Output of a DFT surrogate for possibly hypothetical materials (not simulated directly).

Calculations on O migration by the interstitial mechanism in Cd4Al6MoO16 (Imma) (path: the easiest) with ML-HSE06 on a learned potential's paths yield an E_mig of 1.0 eV.